Properties predicted by machine learning for possibly hypothetical materials (not first-principles results):

ML-DFT (r2SCAN) predicts that Y₂Ta₆Ni₈Sb₃Au (space group Pm, #6) has an ε_2 at 0.75 eV excluding the intraband (Drude) term of 30.

ML-DFT (r2SCAN) predicts that Y4ScS5 (space group I4/m) has an ε_2 at 0.75 eV excluding the intraband (Drude) term of 5.

ML-DFT (r2SCAN) predicts that Mg8AlSn2 (space group Immm) has an ε_2 at 0.75 eV excluding the intraband (Drude) term of 41.

ML-DFT (r2SCAN) gives BaLaMg₉Al₃ (space group C2/m, #12) an ε_2 at 0.75 eV excluding the intraband (Drude) term of 64.

ML-DFT (r2SCAN) predicts that YHfRu₆B₄ (space group I4/mmm, #139) has an ε_2 at 0.75 eV excluding the intraband (Drude) term of 52.

ML-DFT (r2SCAN) predicts that La₃Bi₂Sb₂Pd₇ (space group C2/m, #12) has an ε_2 at 0.75 eV excluding the intraband (Drude) term of 36.

ML-DFT (r2SCAN) predicts that ScHfIrZn (space group F-43m, #216) has an ε_2 at 0.75 eV excluding the intraband (Drude) term of 48.

ML-r2SCAN+rVV10 predicts that Sr2PtZnBi4 (space group Amm2) has an ε_2 at 0.75 eV excluding the intraband (Drude) term of 31.